According to ML-r2SCAN meta-GGA, NbVZnGa5 (I4/mmm, tetragonal) has a bulk modulus of 128 GPa.
According to ML-r²SCAN+rVV10, Y2Hf2H14C13O9 (C2/m) has a bulk modulus of 40.3 GPa.
According to ML-DFT-LDA, HfThMgBe4N6 (P21, monoclinic) has a bulk modulus of 181 GPa.
At the ML-r2SCAN meta-GGA level, La2Fe3RhGa4 (P-4m2, tetragonal) shows a bulk modulus of 92 GPa.
At the ML-r2SCAN meta-GGA level, NbPd2Au2 (C2/m, monoclinic) shows a bulk modulus of 195 GPa.
At the ML-r²SCAN+rVV10 level, AgCuAlBS4 (Pc, monoclinic) shows a bulk modulus of 94 GPa.
At the ML-r²SCAN+rVV10 level, Na3H2 (R-3m, rhombohedral) shows a bulk modulus of 12.7 GPa.
At the ML-r2SCAN meta-GGA level, Mn3Zn10PtAu2 (Imm2, orthorhombic) shows a bulk modulus of 108 GPa.